Machine-learning estimates, not calculations

At the estimated HSE06 level, the first-neighbour pair formed by Se occupying one O site and Si at a site normally held by O in ferroelectric orthorhombic HfO2 shows a binding energy (positive if they attract) (Se_O(0) + Si_O(+6) → Se_O–Si_O(+6)) of 1.3 eV.
According to ML-HSE06, Ba at a site normally held by Al with one Mn atom in an interstitial position as its nearest neighbour in zinc-blende AlAs has a neutral complex dissociation energy of 1.46 eV.